Properties predicted by machine learning for materials that may not exist (not first-principles results).

With ML-r²SCAN+U+rVV10, we obtain for the (101) surface of Na3AuO3 (P42/mnm) a VBM depth below vacuum of 3.83 eV.
Calculations on the (101) surface of SrCaNiGe2O7 (P-421m) with ML-r²SCAN+rVV10 yield a VBM depth below vacuum of 5.01 eV.
With ML-r²SCAN, we obtain for the (11-20) surface of Sr6LaGa(AuO3)6 (R-3) a VBM depth below vacuum of 4.03 eV.
Calculations on the (100) surface of Ca2AuSb (Fm-3m) with ML-r²SCAN yield a VBM depth below vacuum of 3.34 eV.
With ML-r²SCAN, we obtain for the (101) surface plane of tetragonal Cd1 Ge1 Li2 S4 (I$\bar{4}$, No. 82) a VBM depth below vacuum of 6.04 eV.
Calculations on the (01$\bar{1}$8) surface plane of rhombohedral As2 Ba1 Mg6 Si2 (R$\bar{3}$m, No. 166) with ML-r²SCAN yield a VBM depth below vacuum of 3.45 eV.
With ML-r²SCAN, we obtain for the (100) surface plane of cubic In8 S3 Te9 (Pa$\bar{3}$, No. 205) a VBM depth below vacuum of 5.66 eV.
Calculations on the (100) surface plane of monoclinic Al1 P1 S2 Se2 (C2, No. 5) with ML-r²SCAN+rVV10 yield a VBM depth below vacuum of 6.15 eV.